Estimated by a model fitted to DFT

Task: estimate the surrogate r2SCAN+rVV10 result for P63/mmc Er(0001) on Im-3m Cs(110).
Answer: work of separation 0.64 J/m²

Q: What does surrogate r2SCAN+rVV10 give for the AlB2-type YSi2 (10-10)/hexagonal ZnS (10-10) interface (remark: this method failed a lab check: work of separation)?
A: The work of separation is 0.72 J/m².

Q: What does surrogate r2SCAN+rVV10 give for C2/m NbSb2(20-1) on Fm-3m Pd(110)?
A: The work of separation is 2.96 J/m².

Task: estimate the surrogate r2SCAN+rVV10 result for the WB (110)–Ga (010) interface (remark: this method has passed no lab check, and failed one on pairs that react).
Answer: work of separation 2.37 J/m²

Q: What does surrogate r2SCAN+rVV10 give for Cmce Ga(001) on Fd-3m MgCu2(111)?
A: The work of separation is 2.65 J/m².

Task: estimate the surrogate r2SCAN+rVV10 result for the HfB2 (10-11)/V3S (110) interface.
Answer: work of separation 4.06 J/m²

Q: What does surrogate r2SCAN+rVV10 give for the Ta6S (10-1)/LiTl (110) interface?
A: The work of separation is 1.81 J/m².

Task: estimate the surrogate r2SCAN+rVV10 result for Pnnm NiSb2(101) on Pbam Y4C5(010).
Answer: work of separation 1.87 J/m²

Task: estimate the surrogate r2SCAN+rVV10 result for the CoSi (111)/SrSn2As2 (0001) interface.
Answer: work of separation 1.64 J/m²

Task: estimate the surrogate r2SCAN+rVV10 result for Fm-3m HoS(100) on Pnma SrRuO3(100).
Answer: work of separation 2.47 J/m²

Q: What does surrogate r2SCAN+rVV10 give for Fm-3m PtIn2(110) on I4/mcm TiSb2(101)?
A: The work of separation is 1.66 J/m².

Task: estimate the surrogate r2SCAN+rVV10 result for the LiPd (10-10)/In (101) interface.
Answer: work of separation 2.55 J/m²

Task: estimate the surrogate r2SCAN+rVV10 result for P63/m Ti3Se4(10-10) on Cmcm Fe3Al2Si4(010).
Answer: work of separation 2.05 J/m²

Task: estimate the surrogate r2SCAN+rVV10 result for the CuS (0001)/LaCu2 (10-10) interface.
Answer: work of separation 3.54 J/m²

Q: What does surrogate r2SCAN+rVV10 give for the Nb (110)/Ti2InN (0001) interface?
A: The work of separation is 4.79 J/m².

Task: estimate the surrogate r2SCAN+rVV10 result for P63/mmc MoS2(0001) on Immm Rb2PtS2(011).
Answer: work of separation 0.37 J/m²

Task: estimate the surrogate r2SCAN+rVV10 result for the Nb2B3 (010)/TaS3 (10-1) interface.
Answer: work of separation 2.55 J/m²

Q: What does surrogate r2SCAN+rVV10 give for the TaB2 (10-11)/Nb (100) interface?
A: The work of separation is 4.01 J/m².

Task: estimate the surrogate r2SCAN+rVV10 result for the TbAs (100)/Ba2NF (10-14) interface (remark: this method failed a lab check: work of separation).
Answer: work of separation 1.11 J/m²

Q: What does surrogate r2SCAN+rVV10 give for the PtSn (10-10)/SrZnF4 (101) interface (remark: this method failed a lab check: work of separation)?
A: The work of separation is 0.77 J/m².

Q: What does surrogate r2SCAN+rVV10 give for I4/mmm NbGa3(001) on Fm-3m HoS(100)?
A: The work of separation is 2.18 J/m².

Q: What does surrogate r2SCAN+rVV10 give for the Bi2SiO5 (110)/CdP2 (100) interface?
A: The work of separation is 0.82 J/m².

Task: estimate the surrogate r2SCAN+rVV10 result for I4/mmm Hf3Te2(001) on I4/mmm TiH2(101).
Answer: work of separation 0.5 J/m²

Task: estimate the surrogate r2SCAN+rVV10 result for the TmMg (100)/Ti2AlC (0001) interface.
Answer: work of separation 2.97 J/m²